| Compound | Space group | System | Method | Remark | Result |
|---|---|---|---|---|---|
| trigonal Zr₂SrBaP₄ | P3̄m1 | - | ML-HSE06 | - | predicted energy gap 0.0 eV |
| Ba6As3P | P21/c | - | ML-r2SCAN+rVV10 | - | effective mass (holes) 3.1 m₀ |
| La8Al3Zn48SiAg16 | R3m | - | ML-r²SCAN | - | predicted energy gap 0.0 eV |
| cubic Zn₂AuLi | Fm3̄m | - | ML-r²SCAN | - | shear modulus G 30 GPa |
| monoclinic In₂Sn₂O₇ | C2/m | - | ML-r2SCANh | - | E_f -1.7 eV atom⁻¹ |
| VNi2Rh | Pmmn | - | ML-r²SCAN | - | E_f -0.3 eV atom⁻¹ |
| monoclinic Mg₂CaH₆ | C2/m | absolute temperature 300 K | ML-r²SCAN | - | isotope-pure lattice thermal conductivity (LTC) 8 W m-1 K-1 |
| largely disordered AuHf on amorphous Al2O3 with 4.5 O/nm² between them | - | - | ML-r²SCAN | a learned potential made the glass; this method failed a lab check | effective work function 3.9 eV |